Surrogate-model predictions

- Ir₃Si(101) deposited on La₂BiO₂(103): ML-estimated r²SCAN+rVV10 ideal work of separation (W_sep) 2.1 J m-2
- Nb₂Se(100) deposited on TiIr₃(110): ML-estimated r²SCAN+rVV10 ideal work of separation (W_sep) 3.6 J m-2
- Fm-3m YH2(111) on P212121 BaSiO3(001): ML-estimated r²SCAN+rVV10 (remark: this method failed a lab check: work of separation) ideal work of separation (W_sep) 0.5 J m-2
- Pt(001) on TaSi2(0001) (C40 structure): ML-estimated r²SCAN+rVV10 (remark: this method has passed no lab check, and failed one on pairs that react) separation work 5.2 J m-2
- Pnma HfSi(210) on P6/mmm LaCu2(0001): ML-estimated r²SCAN+rVV10 ideal work of separation (W_sep) 2.7 J m-2
- LaNi₂(111) deposited on Ti₃AlC₂(0001): ML-estimated r²SCAN+rVV10 ideal work of separation (W_sep) 2.9 J m-2
- LaS(100) deposited on AgLaOS(102): ML-estimated r²SCAN+rVV10 (remark: this method failed a lab check: work of separation) ideal work of separation (W_sep) 1.4 J m-2
- Sc(0001) on α-cristobalite-structured SiO₂(101): ML-estimated r²SCAN+rVV10 (remark: this method failed a lab check: a work of adhesion's change between two substrates) separation work 1.6 J m-2
- Cr₂AlC(0001) deposited on Ag₂O(100): ML-estimated r²SCAN+rVV10 (remark: this method failed a lab check: work of separation) ideal work of separation (W_sep) 4.5 J m-2
- Fm-3m LaS(100) on P21/c Pb2O3(10-1): ML-estimated r²SCAN+rVV10 (remark: this method failed a lab check: work of separation) ideal work of separation (W_sep) 3.9 J m-2
- P-62m Pt2Ge(11-21) on R-3m PdCoO2(0001): ML-estimated r²SCAN+rVV10 ideal work of separation (W_sep) 4.1 J m-2
- BaNbO₃(100) deposited on LuMg(100): ML-estimated r²SCAN+rVV10 ideal work of separation (W_sep) 2.6 J m-2
- Fe₃Al(111) deposited on InP(111)A: ML-estimated r²SCAN+rVV10 (remark: this method failed a lab check: work of separation) ideal work of separation (W_sep) 2.2 J m-2
- Sb₂Te(0001) deposited on PdHg(101): ML-estimated r²SCAN+rVV10 ideal work of separation (W_sep) 1 J m-2
- ZrTe(10-11) deposited on Zr₂InN(10-10): ML-estimated r²SCAN+rVV10 ideal work of separation (W_sep) 1.3 J m-2
- Ni₃Si(100) deposited on PtCoO₂(0001): ML-estimated r²SCAN+rVV10 ideal work of separation (W_sep) 6.1 J m-2
- P6422 TaSi2(10-10) on Fd-3m Ag2MoO4(110): ML-estimated r²SCAN+rVV10 (remark: this method failed a lab check: work of separation) ideal work of separation (W_sep) 2.7 J m-2
- SrCaSi(100) deposited on SrSi₆N₈(100): ML-estimated r²SCAN+rVV10 ideal work of separation (W_sep) 2 J m-2
- Sc₅Si₃(0001) deposited on Sr₂PdO₃(001): ML-estimated r²SCAN+rVV10 (remark: this method failed a lab check: work of separation) ideal work of separation (W_sep) 1.9 J m-2
- wurtzite CuI(10-10) deposited on LaSeF(0001): ML-estimated r²SCAN+rVV10 ideal work of separation (W_sep) 0.5 J m-2
- K(110) on B-ended AlB2(0001) (aluminium diboride structure): ML-estimated r²SCAN+rVV10 (remark: this method has passed no lab check, and failed one on pairs that react) separation work 1.5 J m-2
- ErMg(110) deposited on CuAl₂(110): ML-estimated r²SCAN+rVV10 ideal work of separation (W_sep) 2.5 J m-2
- I4/mmm Y2BiO2(001) on Fm-3m Ag(111): ML-estimated r²SCAN+rVV10 ideal work of separation (W_sep) 2.4 J m-2
- MnIr(101) deposited on Bi(0001): ML-estimated r²SCAN+rVV10 ideal work of separation (W_sep) 1.6 J m-2